Machine-learning estimates, not calculations

formula & method & remark & work of interfacial separation [J m⁻²] \\
\hline
Y2C(10-14)/CuAu(101) junction & surrogate r2SCAN+rVV10 & - & 2.46 \\
Mo5Si3(100)/YCo5(10-10) junction & surrogate r2SCAN+rVV10 & - & 4.42 \\
MgAu(100)/Ba2ZrO4(001) junction & surrogate r2SCAN+rVV10 & this method failed a lab check: work of separation & 0.97 \\
Ti3AlC(111)/HgIn(01-12) junction & surrogate r2SCAN+rVV10 & - & 2.36 \\